# Predictions of a model fitted to DFT for real and hypothetical materials (not simulated directly)

ML-r2SCAN run on Al4Nb2Sc [Amm2] finished: shear modulus G = 84 GPa